Estimates, from a fitted model

ML-estimated dielectric constant:
LiNiN is 12.0
Ga0.4Tb0.6P is 19.2
Sn₀.₁Pb₀.₉Br₂ is 34.1
SrW₂O₇ is 16.4
NaMnAsH₄Se₆ is 9.8
BaSr₂PdO₅ is 14.5
TbSbO₄ is 13.5
Mg0.91Ni0.09O is 9.5
DyTiTa₃ZnO₁₂ is 26.8
KEuVO4 is 15.9
CaAsH3O4 (space group Pca21) is 7.1
Al₀.₉₉Fe₀.₀₁TlO₂ is 17.1
NaVPbO₄ is 20.9
Fe₃Si₂F₁₅ is 5.5
SeF6 is 3.59
Fe2Bi6S20W3 is 31.0